# Machine-learning estimates for real and hypothetical materials

Calculations on KTe2OsO6 in P6322 with ML-r2SCAN+U yield a magnetization of 0.002 T.

With ML-DFT-r2SCAN, we obtain for Ti2SiV in Imm2 a magnetization of 0.008 T.

Calculations on Mn2CoSi2 in C2/m with ML-DFT-r2SCAN yield a magnetization of 1.151 T.

With ML-r2SCAN+U, we obtain for MnTi2O6 in R-3m a magnetization of 0.004 T.

With ML-DFT-r2SCAN, we obtain for ReMn4Ru in F-43m a magnetization of 0.036 T.

With ML-DFT-r2SCAN, we obtain for Y12Co6Ir in Im-3 a magnetization of 0.025 T.

With ML-DFT-r2SCAN, we obtain for Mg6Ta11Zn3Co in P63/mmc a magnetization of 0.016 T.

With ML-r2SCAN+U, we obtain for BaCu3W4O12 in Im-3 a magnetization of 0.037 T.